What's the ML-estimated second-order elastic constant C33 of SbNdO4? It's 330 GPa.